Learned estimates of DFT results (not calculations):

According to ML-r2SCAN, Ir in Ni at 700 K has a GB segregation free energy of -0.2 eV.

At the ML-r2SCAN level, As in Ni at 800 K shows a GB segregation free energy of -0.6 eV.